{"formula": "RbNaCuP", "sg": "Pmmn", "xc": "ML-DFT (r2SCAN)", "remark": "without LO-TO splitting", "ω_max(Γ) [1/cm]": 348}
{"formula": "AlZr2SiSe2", "sg": "Fmm2", "case": "interstitial zirconium (Zr_i) diffusion, path: the easiest", "xc": "ML-r2SCAN on a learned potential's paths", "migration energy [eV]": 1.1}
{"formula": "SiC (10−10) (4H type) with a Hf (0001) overlayer", "xc": "ML-r2SCAN+rVV10 with HSE06 band edges", "n-SBH [eV]": 1.4}
{"formula": "Mg6NiO8", "sg": "Fm-3m", "case": "interchange of one Mg atom and one Ni atom, charge: 0", "xc": "ML-r2SCAN+U", "formation energy of a close antisite pair [eV]": 2.8}
{"formula": "OsMn7Se16", "sg": "P1", "xc": "ML-r2SCAN+rVV10", "rigidity modulus [GPa]": 21}
{"formula": "C26H26Cu2N8O8", "sg": "P-1", "xc": "ML-hybrid DFT (HSE06)", "predicted Eg [eV]": 3.4}
{"formula": "amorphous Si53Ni30H17 at 2.115 g/cm³", "xc": "ML-r2SCAN+rVV10", "remark": "a learned potential made the glass", "modulus of elasticity in tension [GPa]": 103}
{"formula": "TiVSiPo", "sg": "P-3m1", "case": "(01-13) face", "xc": "ML-DFT (r2SCAN)", "vacuum work function [eV]": 4.3}